Output of a DFT surrogate for real and hypothetical materials:

With ML-DFT-r2SCAN, we obtain for Y2AgMg3 [Fmmm] an estimated energy band gap of 0.0 eV.
Calculations on MgCr2O(PO4)2 [Pnma] with ML-r2SCAN+U yield an estimated energy band gap of 2.3 eV.